Rough figures, taken from calculations and perturbed at random

compound & symmetry & case & functional & remark & result \\
\hline
Hf0.5Zr0.5O2 in hafnia's polar orthorhombic form, with Hf and Zr in alternate (001) planes & - & Al on Hf's site next to Si on Hf's site & approximate HSE06 & the host may rearrange around Al_Hf–Si_Hf(+1) & transition level for +1/0 relative to the VBM 0.57 eV \\
anatase TiO2 & - & substitutional Mg on the Ti site as a nearest neighbour of substitutional N on the O site & approximate HSE06 & - & transition level above valence band (0/-3) 2.49 eV \\
La2O3 & P-3m1 & interstitial Ge atoms [0], hexagonal & approximate r2SCAN & The lowest form's or the saddle's largest moves, in the smaller cell and then in HSE06, add up to over 0.8 Å, so HSE06's value is less sure & hopping barrier for long-range diffusion (within the (0 0 1) plane) 0.88 eV \\
TiC & Fm-3m & zinc migration by the vacancy mechanism, rock-salt, on Ti's site, paired with a vacancy of Ti & approximate r2SCAN & The search reached its limit of time before it had tried every likely hop, so a lower path is likelier than usual; The C atoms round a vacancy of Ti can bond to each other in many ways, of which a search meets only some & activation energy for migration (in all three dimensions) 5.73 eV \\
beta-Si3N4 & - & nearest-neighbor pair of a Ti_Si substitution and a Si_N substitution & approximate HSE06 & some electrons of Si_N–Ti_Si(-3) may be the host's own; some electrons of Si_N–Ti_Si(-4) may be the host's own; Si_N–Ti_Si(-4) may not be converged & transition level above valence band (-3/-4) 5.99 eV \\
quartz-type GeO2 & - & Hf_Ge-Y_Ge complex & approximate HSE06 & Hf_Ge–Y_Ge(0) is lower with its parts further apart; Y_Ge can rearrange into a lower defect & binding energy (positive if they attract) (between neutral defects) 0.06 eV \\
wurtzite GaN & - & complex of a Li atom occupying a Ga site and substitutional O on the N sublattice & approximate HSE06 & - & transition level above valence band (+1/0) 0.4 eV \\
monoclinic HfO2 & P21/c & S occupying one O site directly beside the S_O substitutional defect & approximate HSE06 & a level of S_O–S_O may be missing & binding energy for S_O(0) + S_O(+2) → S_O–S_O(+2) 1.21 eV \\